Machine-learning estimates, not calculations

{"compound": "monoclinic HfO2", "space_group": "P21/c", "system": "Be on Hf's site next to Sn on Hf's site", "method": "ML-HSE06", "remark": "shallow levels aren't counted", "transition level below conduction band (0/-2) [eV]": 4.23}